Within ML-r2SCAN+rVV10 with HSE06 band edges, monoclinic BiSe₂(101̄) with a tetragonal SnO₂(100) overlayer is found to have a valence offset (film less substrate) of -2.79 eV. orthorhombic Zn₂SnO₄(100) [spinel (110)] with a monoclinic Ta₂O₅(100) overlayer was studied in ML-r2SCAN+rVV10 with HSE06 band edges, where its valence offset (film less substrate) equals -0.68 eV. Pnma LaBO3(101) on P21/c TaON(100) was studied in ML-r2SCAN+rVV10 with HSE06 band edges, where its valence offset (film less substrate) equals -0.42 eV. Within ML-r2SCAN+rVV10 with HSE06 band edges, orthorhombic InI(010) with a hexagonal MgTe(101̄0) overlayer is found to have a valence offset (film less substrate) of -0.80 eV. tetragonal SnO₂(101) with a cubic Sc₂O₃(110) overlayer was studied in ML-r2SCAN+rVV10 with HSE06 band edges, where its valence offset (film less substrate) equals 0.11 eV. Within ML-r2SCAN+rVV10 with HSE06 band edges, monoclinic Nb₂O₅(001) with a rhombohedral BaTiF₆(112̄0) overlayer, lattice match 2 is found to have a valence offset (film less substrate) of -2.40 eV. Within ML-r2SCAN+rVV10 with HSE06 band edges, TiO₂(100) (P4₂/mnm) with an InSe(0001) (P6₃/mmc) overlayer is found to have a valence offset (film less substrate) of 2.56 eV. rhombohedral Bi₂Te₂Se(0001) with a cubic AgBr(111) overlayer was studied in ML-r2SCAN+rVV10 with HSE06 band edges, where its valence offset (film less substrate) equals -0.08 eV. Within ML-r2SCAN+rVV10 with HSE06 band edges, P213 RuSi(100) on I41/amd ZrSiO4(100) is found to have a valence offset (film less substrate) of 4.23 eV. cubic BP(110) with a tetragonal HgCdTe₂(001) [zincblende (100)] overlayer was studied in ML-r2SCAN+rVV10 with HSE06 band edges, where its valence offset (film less substrate) equals 0.30 eV. Within ML-r2SCAN+rVV10 with HSE06 band edges, P63mc AlN(10-10) on Fd-3m Ge(111), fit 2 is found to have a valence offset (film less substrate) of -2.97 eV. orthorhombic InGaN₂(010) [wurtzite (10-10)] with a cubic CaSe(100) overlayer was studied in ML-r2SCAN+rVV10 with HSE06 band edges, where its valence offset (film less substrate) equals 0.07 eV. R-3m KPrS2(10-14) on I-42m Cu2HgSiTe4(110) was studied in ML-r2SCAN+rVV10 with HSE06 band edges (remark: 4f levels left out), where its valence offset (film less substrate) equals -1.27 eV. TiO₂(100) (P4₂/mnm) with an orthorhombic BaZnOS(010) overlayer was studied in ML-r2SCAN+rVV10 with HSE06 band edges, where its valence offset (film less substrate) equals 1.43 eV. Within ML-r2SCAN+rVV10 with HSE06 band edges, orthorhombic InS(010) with a cubic K₂Pt(111) overlayer, lattice match 2 is found to have a valence offset (film less substrate) of 1.58 eV. orthorhombic SrCaSi(001) with a cubic InSb(110) overlayer was studied in ML-r2SCAN+rVV10 with HSE06 band edges, where its valence offset (film less substrate) equals -0.11 eV. Within ML-r2SCAN+rVV10 with HSE06 band edges, cubic PbSe(100) with an orthorhombic LiB₃O₅(100) overlayer is found to have a valence offset (film less substrate) of -5.10 eV. Within ML-r2SCAN+rVV10 with HSE06 band edges, cubic GaSb(110) with a rhombohedral NaTlO₂(101̄4) overlayer is found to have a valence offset (film less substrate) of -2.33 eV. cubic Si(100) with a ZrSiO₄(001) (I4₁/a) overlayer was studied in ML-r2SCAN+rVV10 with HSE06 band edges, where its valence offset (film less substrate) equals -4.43 eV. Fm-3m Rb2S(111) on C2/c ZnSiO3(100) was studied in ML-r2SCAN+rVV10 with HSE06 band edges, where its valence offset (film less substrate) equals 1.95 eV. monoclinic HgCdO₂(100) with a perovskite CaSnO₃(010) overlayer was studied in ML-r2SCAN+rVV10 with HSE06 band edges, where its valence offset (film less substrate) equals -0.89 eV. rhombohedral RbLaS₂(0001) with a trigonal SrZn₂P₂(0001) overlayer, lattice match 2 was studied in ML-r2SCAN+rVV10 with HSE06 band edges, where its valence offset (film less substrate) equals -0.80 eV. Pca21 HfO2(110) on Fm-3m BaF2(110) was studied in ML-r2SCAN+rVV10 with HSE06 band edges, where its valence offset (film less substrate) equals 2.89 eV. P63cm GdInO3(10-10) on R-3m NaRhO2(10-14) was studied in ML-r2SCAN+rVV10 with HSE06 band edges (remark: 4f levels left out), where its valence offset (film less substrate) equals -1.55 eV.